melt-quenched amorphous Ga–Si–Se–S (8 at.% Ga, 9 at.% Si, 68 at.% Se and 15 at.% S) | ML-HSE (remark: a learned potential made the glass) | estimated bandgap energy with band tails omitted: 2.15 eV
melt-quenched amorphous Si0.56Y0.37Al0.07Ox | ML-r²SCAN (remark: a learned potential made the glass) | estimated E_gap (incl. tail states): 4.68 eV
melt-quenched amorphous Si–As–Se (14 at.% Si, 21 at.% As and 65 at.% Se) | ML-HSE (remark: a learned potential made the glass) | estimated bandgap energy with band tails omitted: 2.53 eV
amorphous Ge25Ga7S53Se15 | ML-HSE (remark: a learned potential made the glass) | estimated bandgap energy with band tails omitted: 2.70 eV
amorphous Si84Al16 oxynitride with 28% N | ML-HSE (remark: a learned potential made the glass) | estimated E_gap (incl. tail states): 4.89 eV
amorphous Se52Sr38Mg10 oxynitride with 21% N | ML-HSE (remark: a learned potential made the glass) | estimated E_gap (incl. tail states): 3.76 eV
melt-quenched amorphous Ti-Mg-O-N (cation ratio Ti:Mg = 95:5, N/(N+O) = 0.24) | ML-r²SCAN (remark: a learned potential made the glass) | estimated E_gap (incl. tail states): 2.06 eV
melt-quenched amorphous Ge–As–Te (24 at.% Ge, 16 at.% As and 60 at.% Te) | ML-r2SCAN+D3 (remark: a learned potential made the glass) | estimated bandgap energy with band tails omitted: 0.97 eV